- amorphous SiO₂/HfO₂ with a mixed-oxide dipole layer (75% P, 25% Tc): ML-DFT (r2SCAN) (remark: a learned potential made the glass; this method failed a lab check; the HfO2 is largely crystalline) gate threshold voltage shift -0.459 V
- amorphous SiO2/HfO2 with an oxide layer of 50% Li and 50% P: ML-DFT (r2SCAN) (remark: a learned potential made the glass; this method failed a lab check; the HfO2 is largely crystalline) gate threshold voltage shift -0.735 V
- amorphous SiO₂/HfO₂ with a mixed-oxide dipole layer (75% Pb, 25% Tc): ML-DFT (r2SCAN) (remark: a learned potential made the glass; this method failed a lab check; the HfO2 is largely crystalline) gate threshold voltage shift -0.723 V
- amorphous SiO₂/HfO₂ with a mixed-oxide dipole layer (50% In, 50% U): ML-DFT (r2SCAN) (remark: a learned potential made the glass; this method failed a lab check; the HfO2 is largely crystalline) gate threshold voltage shift -0.130 V
- amorphous SiO₂/HfO₂ with a dipole layer of Sr oxide (10.9×10¹⁴ cations/cm²): ML-DFT (r2SCAN) (remark: a learned potential made the glass; this method failed a lab check; the HfO2 is largely crystalline) gate threshold voltage shift -1.148 V
- amorphous SiO2/HfO2 with an oxide layer of 75% Y and 25% Nb: ML-DFT (r2SCAN) (remark: a learned potential made the glass; this method failed a lab check; the HfO2 is largely crystalline) gate threshold voltage shift -0.284 V
- amorphous SiO₂/HfO₂ with a mixed-oxide dipole layer (75% U, 25% B): ML-DFT (r2SCAN) (remark: a learned potential made the glass; this method failed a lab check; the HfO2 is largely crystalline) gate threshold voltage shift -0.277 V
- amorphous SiO₂/HfO₂ with a mixed-oxide dipole layer (75% Pb, 25% Tl): ML-DFT (r2SCAN) (remark: a learned potential made the glass; this method failed a lab check; the HfO2 is largely crystalline) gate threshold voltage shift -0.959 V
- amorphous SiO2/HfO2 with an oxide layer of 75% Pa and 25% Ho: ML-DFT (r2SCAN) (remark: a learned potential made the glass; this method failed a lab check; the HfO2 is largely crystalline) gate threshold voltage shift -0.149 V
- amorphous SiO₂/HfO₂ interface with 10.9×10¹⁴ cations per cm² (50% Dy, 50% Lu) added as an oxide layer: ML-DFT (r2SCAN) (remark: a learned potential made the glass; this method failed a lab check; the HfO2 is largely crystalline) gate threshold voltage shift -0.309 V
- amorphous SiO₂/HfO₂ with a mixed-oxide dipole layer (50% Nb, 50% Ge): ML-DFT (r2SCAN) (remark: a learned potential made the glass; this method failed a lab check; the HfO2 is largely crystalline) gate threshold voltage shift -0.146 V
- amorphous SiO₂/HfO₂ with a mixed-oxide dipole layer (50% Sc, 50% Gd): ML-DFT (r2SCAN) (remark: a learned potential made the glass; this method failed a lab check; the HfO2 is largely crystalline) gate threshold voltage shift -0.294 V